A machine-learned model estimated all of the following values to approximate the stated functional; they are not calculations or measurements. Some random noise has been added.

The short answer is that the estimated r2SCAN interface segregation energy (lowest-energy interface site minus semiconductor bulk site) for one Si atom in place of a host Ge atom located at the Ge(110)/Er₃Si₅ (AlB2 type with ordered vacancies) boundary (remark: an idealized interface) is 0.0 eV.
For the zinc–iron complex (Zn_{i}–Fe_{Ge}) in tetragonal germanium dioxide, we find the estimated HSE06 binding energy (positive if they attract) (between neutral defects) to be 3.6 eV.
The estimated HSE06 number for the neutral-interstitial binding energy of diamond cubic Si (Fd-3m) containing the H_i defect attached to a cluster of three Ge substituted next to a vacancy is 2.6 eV.
Density functional theory with estimated HSE06 puts the E_b for neutral pair from neutral constituents (energy cost of separating the pair) for Sc on Si's site next to interstitial Fe in 4H-SiC (P63mc) at about 2.6 eV.
